Surrogate-model predictions

We ran ML-estimated HSE06 on Se_O–F_O in ordered Hf0.5Zr0.5O2 (No. 7) (alloy in an ordered configuration) (remark: shallow levels aren't counted) and found that its (-/3-) defect level below the bottom of the conduction band is 0.14 eV.

When Ti on Cu's site next to interstitial vanadium (V, which isn't a vacancy) in Cu2O (Pn-3m) is calculated with ML-HSE06, the complex binding energy (E_F at midgap, isolated defects minus complex) is 0.16 eV.

When diffusion of the Sr_Ga-V_Ga complex in GaSb (gallium antimonide) (No. 216) (zinc-blende, 2- charge state) is calculated with surrogate HSE06, the migration barrier is 2.33 eV.

When Y_La–Te_O in hexagonal lanthanum(III) oxide (No. 164) is calculated with estimated HSE06 (remark: shallow levels aren't counted), the (0/-) defect level above the top of the valence band is 5.09 eV.

We ran ML-predicted HSE06 on Si_As–Li_Ga in zinc blende gallium(III) arsenide and found that its complex binding energy (E_F at midgap, isolated defects minus complex) is -0.47 eV.

We ran ML-estimated HSE06 on an interstitial vanadium atom paired with an aluminum-on-yttrium substitution in cubic yttrium(III) oxide and found that its complex binding energy ((Al_Y-vanadium_i)^0 from Al_Y^0 + vanadium_i^0, isolated defects minus complex) is 0.95 eV.

When Ge on Si's site next to Re on Si's site in α-quartz SiO2 (P3221) is calculated with ML-HSE06 (remark: shallow levels aren't counted), the (2+/+) defect level below the bottom of the conduction band is 6.09 eV.

We ran estimated HSE06 on Zr_Mg–Nb_Mg in rock salt magnesia and found that its complex binding energy (E_F at the CBM, isolated defects minus complex) is 1.01 eV.

We ran estimated HSE06 on N on O's site next to interstitial Cl in α-quartz GeO2 (P3121) (remark: shallow levels aren't counted) and found that its (0/-) defect level above the top of the valence band is 4.76 eV.

When Ba on Ga's site next to F on N's site in wurtzite GaN (P63mc) is calculated with estimated HSE06, the complex binding energy (neutral defects, isolated defects minus complex) is 3.36 eV.

When Ti_C–Ge_C in diamond (carbon) is calculated with ML-predicted HSE06 (remark: shallow levels aren't counted), the (+/0) defect level below the bottom of the conduction band is 3.23 eV.

We ran estimated HSE06 on Pt on Si's site next to interstitial Cu in diamond cubic Si (Fd-3m) and found that its complex binding energy ((Pt_Si-Cu_i)^+ from Pt_Si^0 + Cu_i^+, isolated defects minus complex) is 0.49 eV.

When Cu_i–La_Zr in baddeleyite (zirconium oxide) is calculated with ML-estimated HSE06, the complex binding energy ((La_Zr-Cu_i)^0 from La_Zr^- + Cu_i^+, isolated defects minus complex) is 0.41 eV.

When C_i–Mg_Al in wurtzite aluminum nitride is calculated with ML-estimated HSE06, the complex binding energy (neutral defects, isolated defects minus complex) is 2.77 eV.

When Pt migration by the vacancy mechanism in TiSi2 (Fddd) (C54, on Si's site, paired with a vacancy of Si) is calculated with ML-estimated r2SCAN, the migration barrier is 1.37 eV.

We ran estimated HSE06 on Ta_Ga–Ta_Ga in beta-gallia (No. 12) (remark: shallow levels aren't counted) and found that its (3+/2+) defect level above the top of the valence band is 2.73 eV.